Estimates, from a fitted model

Columns: ML-estimated band gap [eV]; ML-estimated bulk modulus [gigapascals]; ML-estimated mean atomic volume [Å³]; ML-estimated Debye temperature [K]; ML-estimated melting point [kelvins]
FeBr0.3I2.7O9: 2.3, 45.0, 14.8, 261, 744
FeMnOS: 1.8, 80, 15.3, 316, 1580
NaCa0.28Sr0.72F3: 10.2, 56, 14.5, 398, 1219
CsCl0.92Br0.08O4: 6.4, 15.0, 19.6, 168, 505
TmAgTe1.92Se0.08: 1.2, 46.9, 29, 181, 1361
Co2.9Ni0.1O4: 1.5, 216, 9.4, 518, 1793
Br2H4Rb2Zr: 3.6, 18.1, 21, 202, 903
Sb0.06Te0.94: 0.40, 23.1, 34, 148, 654
AgRbSe4Tb2: 1.8, 46.8, 27, 204, 1483
Na0.7Cu0.3In5S8: 1.9, 61, 23, 250, 1220
P21/m AuS4Tl: 1.6, 25.0, 24, 157, 779
CsAg2.92Cu0.08S2: 1.3, 34.1, 24, 157, 1003
P4RuSn4: 0.8, 81, 21, 326, 1110
Pna21 K2SnTe6V2: 0.44, 19.6, 32, 143, 930
SnTe0.31Se0.69: 0.50, 38.9, 29, 192, 1005
CoCsLaS5Si: 2.3, 33.7, 25, 241, 1444
Fddd Al2Ru0.9Ni0.1: 0.44, 173, 13.9, 524, 1795
BrO3RbW: 3.4, 23.1, 20, 187, 915
GeSSe: 2.6, 17.9, 26, 194, 909
Ba0.88Sr0.12SnO3: 3.4, 169, 13.9, 517, 2022
Dy6La3RbS16Si: 2.5, 71, 23, 274, 1679
Co2Hf2O7: 1.9, 219, 10.3, 478, 2182
ErS6Tl9: 1.2, 25.2, 28, 123, 890
Cmcm CsCe2CuS0.4Se3.6: 1.5, 38.0, 29, 192, 1495